Calculated results with some random noise added

{"compound": "α-quartz silica", "system": "Hf_Si–V_O", "method": "approximate HSE", "remark": "at or just beyond a band edge in HSE06", "transition level above valence band (-1/-2) [eV]": 7.71}
{"compound": "diamond-cubic Ge", "space_group": "Fd-3m", "system": "B on Ge's site next to a vacancy of Ge", "method": "approximate HSE", "binding energy (positive if they attract) (Fermi level at the conduction band's bottom) [eV]": -0.34}
{"compound": "α-Al2O3", "space_group": "R-3c", "system": "C on Al's site next to Ca on Al's site", "method": "approximate HSE", "binding energy (positive if they attract) (C_Al(+1) + Ca_Al(0) → C_Al–Ca_Al(+1)) [eV]": 0.77}
{"compound": "cuprite copper(I) oxide", "space_group": "Pn-3m", "system": "phosphorus interstitial migration, charge state +1", "method": "approximate HSE", "remark": "At the highest saddle the closed shell isn't the lowest electronic state", "migration barrier (in all three dimensions) [eV]": 1.53}
{"compound": "BN", "space_group": "P63/mmc", "system": "Si migration by the interstitial mechanism, hexagonal, charge 0, unpaired electrons: 2", "method": "approximate HSE", "migration barrier (within the (0 0 1) plane) [eV]": 0.19}
{"compound": "4H-silicon carbide", "system": "As_Si–V_C", "method": "approximate HSE", "binding energy (positive if they attract) (As_Si(+1) + v_C(-2) → As_Si–v_C(-1)) [eV]": 2.77}
{"compound": "wurtzite aluminum nitride", "space_group": "P6₃mc", "system": "Ge_Al–Sc_Al", "method": "approximate HSE", "binding energy (positive if they attract) (Ge_Al(+1) + Sc_Al(0) → Ge_Al–Sc_Al(+1)) [eV]": 0.11}
{"compound": "monoclinic hafnia", "space_group": "P2₁/c", "system": "Ti_Hf–Nᵢ", "method": "approximate HSE", "remark": "Ti_Hf–N_i(+5) may not be converged; Ti_Hf–N_i can rearrange into a lower defect", "transition level above valence band (+5/+3) [eV]": 0.15}
{"compound": "zinc-blende gallium antimonide", "space_group": "F-43m", "system": "diffusion of the B_Ga-V_Ga complex, charge state -3", "method": "approximate r²SCAN", "migration barrier (in all three dimensions) [eV]": 2.48}
{"compound": "zinc-blende GaP", "space_group": "F-43m", "system": "Cd on Ga's site next to Zn on Ga's site", "method": "approximate HSE", "binding energy (positive if they attract) (Cd_Ga(-1) + Zn_Ga(-1) → Cd_Ga–Zn_Ga(-2)) [eV]": -0.54}
{"compound": "rutile germania", "space_group": "P4₂/mnm", "system": "nitrogen interstitial migration, charge state +1", "method": "approximate r²SCAN", "migration barrier (in all three dimensions) [eV]": 1.13}
{"compound": "β-Si3N4", "space_group": "P63/m", "system": "Mg on Si's site next to O on N's site", "method": "approximate HSE", "remark": "the host may rearrange around Mg_Si–O_N(-3); the host may rearrange around O_N(-1)", "binding energy (positive if they attract) (Mg_Si(-2) + O_N(-1) → Mg_Si–O_N(-3)) [eV]": -0.51}
{"compound": "HfSiO4", "space_group": "I41/amd", "system": "Si on Hf's site next to a vacancy of Hf", "method": "approximate HSE", "binding energy (positive if they attract) (between neutral defects) [eV]": 2.38}
{"compound": "silicon-I", "system": "Feᵢ", "method": "approximate HSE", "transition level above valence band (+1/0) [eV]": 1.22}
{"compound": "zinc-blende Si₀.₅Ge₀.₅", "system": "P_Si–Fᵢ, long-range-ordered alloy", "method": "approximate HSE", "remark": "P_Si(+1) can rearrange into a lower defect; F_i can rearrange into a lower defect", "binding energy (positive if they attract) (Fermi level at mid-gap) [eV]": 0.52}
{"compound": "zinc-blende gallium arsenide", "system": "Si_As–Si_As", "method": "approximate HSE", "transition level above valence band (0/-1) [eV]": 0.12}
{"compound": "cubic yttria", "system": "N_O–N_O", "method": "approximate HSE", "binding energy (positive if they attract) (N_O(+1) + N_O(+2) → N_O–N_O(+3)) [eV]": 4.42}
{"compound": "zircon (ZrSiO₄)", "system": "F_O–Hᵢ", "method": "approximate HSE", "transition level below conduction band (+2/0) [eV]": 2.77}
{"compound": "hexagonal lanthana", "space_group": "P-3m1", "system": "diffusion of the Zn_La-V_La complex, charge state -4", "method": "approximate HSE", "remark": "The guest and the vacancy have formal charges of one sign, so they may repel, and be kept together only by the definition", "migration barrier (within the (0 0 1) plane) [eV]": 1.18}
{"compound": "rock-salt magnesium oxide", "system": "N_O–N_O", "method": "approximate HSE", "transition level above valence band (+2/-1) [eV]": 2.29}
{"compound": "monoclinic ZrO2", "space_group": "P21/c", "system": "C on O's site next to N on O's site", "method": "approximate HSE", "remark": "a level of C_O–N_O may be missing", "transition level above valence band (+1/-3) [eV]": 3.33}
{"compound": "ordered zinc-blende In₀.₅Ga₀.₅As", "space_group": "P-4m2", "system": "nickel interstitial migration, charge state +1, unpaired electrons: 1", "method": "approximate r²SCAN", "remark": "The search reached its limit of time before it had tried every likely hop, so a lower path is likelier than usual", "migration barrier (within the (0 0 1) plane) [eV]": 0.52}
{"compound": "rhombohedral perovskite LAO", "system": "Ca_La–V_O", "method": "approximate HSE", "transition level above valence band (+2/+1) [eV]": 0.41}
{"compound": "InGaZnO4", "space_group": "P2/m", "system": "W on In's site next to a vacancy of Zn, an ordered alloy", "method": "approximate HSE", "remark": "W_In(+3) may not be converged", "binding energy (positive if they attract) (W_In(+3) + v_Zn(-1) → W_In–v_Zn(+2)) [eV]": 1.55}